CoAs (space group P3121) was studied in ML-r2SCAN meta-GGA, where its ħω_p equals 2.28 eV.
Within ML-HSE06 hybrid DFT, La substituting for Ca (La(Ca)) in calcium molybdate (space group I4_1/a) (remark: further charges may be stable) is found to have a (0/+1) defect level above the top of the valence band of 4.05 eV.
the junction between CdSe and Mg0.375Cd0.625Se grown on Al0.6875Ga0.3125Sb(001) was studied in ML-HSE06 + SOC (remark: this method failed a lab check), where its CBM of Cd0.625Mg0.375Se relative to CdSe equals 0.44 eV.
the junction between MgS0.125Se0.0625Te0.8125 and Zn0.125Cd0.875Se0.25Te0.75 grown on CdS0.125Te0.875(001) was studied in ML-HSE06 + SOC (remark: this method failed a lab check), where its CBM of Zn0.125Cd0.875Se0.25Te0.75 relative to MgS0.125Se0.0625Te0.8125 equals -1.05 eV.
TbMoO4Cl (space group C2/m) was studied in ML-HSE06, on the structure from B3LYP, where its high-frequency dielectric constant (HSE06) equals 3.34.
Within an ML model of the study of adsorption in HSE06+D4 (starting from r²SCAN's structures), the BiBa2H6 (111) surface (space group Fm-3m) is found to have an E_ads of OH (HSE06+D4) of -0.67 eV.
Within ML-HSE06 hybrid DFT, glassy 72SiO2·14.3Al2O3·13.7TiO2 (remark: a learned potential made the glass) is found to have a predicted bandgap energy with band tails included of 4.56 eV.
Pm-3m ScAl3(100) on Pnma Sr3SiO(010) was studied in ML-r²SCAN+rVV10 with HSE06 band edges (remark: this method failed a lab check), where its E_c − E_F at the interface equals 0.71 eV.